Estimates, from a fitted model

# ML-estimated Debye temperature [K]; ML-estimated linear thermal expansivity [10⁻⁶/K]; ML-estimated formation energy [eV/at.]
Co-Zr compound Co0.9Zr0.1: 414 10 -0.15
Hf-Ta-Ti compound HfTaTi: 174 6.7 -0.04
Ba2IrNbO6 (barium iridium niobium oxide): 403 7.9 -2.65
Tm-Rh-Al compound TmRhAl (P-62m): 248 12 -0.92
LuMn2SiNi2: 370 12 -0.53
ZnB2Rh2: 464 10 -0.41
Eu2CdO3 (europium cadmium oxide): 321 12 -2.64
Sr-Mg-Os-Pt compound SrMgOsPt5: 236 10 -0.52
LaCoAl4Si2: 471 11 -0.53
Sc2Ru12As7 (scandium ruthenium arsenide): 363 11 -0.46
Cu0.05Si0.6Ge0.4Te3: 161 19 -0.11
CuGePr: 299 13 -0.70
Ce-Ga-Sn compound CeGa2Sn: 248 17 -0.60
Nb2MgC (niobium magnesium carbide): 476 7.8 -0.44
Ce2Mn3Cu9Si7 (cerium manganese copper silicide): 372 14 -0.37
Cd0.06Mg0.94O (cadmium magnesium oxide): 830 11 -2.99